Provenance: each value below was estimated by a machine-learned model emulating the named method, and none was calculated or measured. Some random noise has been added.

The stepwise interstitial binding energy that ML-HSE06 assigns to interstitial Nb trapped by a complex of one vacancy and two Si on adjoining lattice sites in germanium (remark: all defects neutral) is about 3.9 eV.
At the ML-HSE06 level, the incremental interstitial binding energy for interstitial Ti added to the Al3V cluster in Ge (remark: all defects neutral) is about 2.4 eV.
Next is Cl occupying one Si site directly beside an extra Ta atom between lattice sites in Si, where ML-HSE06 puts the complex binding energy (sum of the two neutral formation energies minus that of the neutral pair) at 2.50 eV.
The predicted defect binding energy (pair and separate parts all uncharged, positive means bound) for the Au interstitial paired with Ni substituting for Ge at nearest-neighbour distance in Ge, using ML-HSE06, is about 1.1 eV.
Based on ML-HSE06, the interstitial detachment energy (cost of moving the added interstitial far from the cluster, all species neutral) for interstitial Ta bound to a monovacancy with one Se substituted in its first shell in Ge is estimated at about 2.7 eV.
The value we adopt for the ML-HSE06 attachment energy (one extra neutral interstitial joining a neutral cluster, positive if bound) of the Ni_i defect bound to a vacancy decorated with two As on adjacent substitutional sites in Ge (Fd-3m) is about 2.9 eV.
The binding energy for In substituting for Ge and Ca substituting for Ge in adjacent positions in the germanium lattice (remark: all defects neutral), according to ML-HSE06, is about 0.75 eV.
The ML-HSE06 data give the neutral complex binding energy for the vanadium interstitial and a single Co interstitial on neighbouring sites in Si as about 1.4 eV.
Entry for the P2Bi2V cluster in Ge: ML-HSE06 cluster binding energy (isolated neutral vacancy and dopants minus the neutral cluster) = about 6.0 eV.
Note that the ML-HSE06 defect-pair binding energy for a defect pair in Si with C substituting for Si next to interstitial Au (remark: all defects neutral) is 0.2 eV.
This section concerns the AlIn3V cluster in silicon (remark: all defects neutral), whose cumulative binding energy in ML-HSE06 is 6.3 eV.
